Formula; Symmetry; Method; Remark; Result
bilayer Nb2GaS2; -; ML-r²SCAN+rVV10; this method failed a lab check; reversible work of separation per unit interface area 0.407 J m-2
PbHf0.5Ge0.5O3/CaZr0.75Hf0.25O3, strained to Ba0.5Pb0.5HfO3 (001); -; an ML model of a dielectric-dependent hybrid + SOC; this method failed a lab check; valence band offset of PbHf0.5Ge0.5O3 with respect to CaZr0.75Hf0.25O3 1.03 eV
monoclinic Hf6ZrCo2Ge6Pb; C2/m, monoclinic; ML-DFT-PBEsol; -; estimated band gap 0.00 eV
Pb (111) on top of YB-terminated aluminium diboride-structured YB2 (11−21); -; ML-r²SCAN+rVV10; this method failed a lab check; interfacial cleavage energy 1.52 J m-2
rhombohedral BaRhInSc; R3m, rhombohedral; ML-DFT-r2SCAN; -; G-modulus 12.7 GPa
MoOF3; Cm; ML-r²SCAN+U+rVV10; -; effective mass (holes) 4.2 m0
melt-quenched amorphous Si0.8Y0.2O1.9; -; ML-r²SCAN+rVV10; a learned potential made the glass; energy of formation from the elements -3.13 eV per atom
BaHBr (001)/SnO2 (110) stack; -; ML-r²SCAN+rVV10 with HSE06 band edges; -; valence band offset of BaHBr with respect to SnO2 1.94 eV
orthorhombic NiIn2Te2; Ibam, orthorhombic; ML-DFT-r2SCAN; -; room-temperature resistivity 78 uOhm cm
amorphous Ag oxide; -; ML-DFT-r2SCAN; a learned potential made the glass; ε(0) 18.4
Fr4Ni3Br10; Cmce; ML-r²SCAN+U; -; effective mass of electrons 12.5 m0
monolayer SnS on NiSi2(111); -; ML-r²SCAN+rVV10 with HSE06 band edges; this method failed a lab check; Schottky barrier height for electrons 1.02 eV